Machine-learning estimates, not calculations

ML-r2SCAN+rVV10 predicts that In(101) on LaGaO3(100) (orthorhombic perovskite structure) (remark: this method failed a lab check: a work of adhesion's change between two substrates) has a work of interfacial separation per unit area of 0.91 J/m².
ML-r2SCAN+rVV10 predicts that a film of rutile IrO2 (100) on tetragonal AlGaAs2 (112) [zincblende (110)] (remark: this method failed a lab check: work of separation) has an interface separation energy of 2.11 J/m².
ML-r2SCAN+rVV10 predicts that a film of tetragonal WSi2 (001) on tetragonal HfO2 (101) (remark: this method failed a lab check: work of separation) has an interface separation energy of 1.82 J/m².
ML-r2SCAN+rVV10 predicts that a film of hexagonal CaAgAs (10-10) on orthorhombic K2PtS2 (011) has an interface separation energy of 0.66 J/m².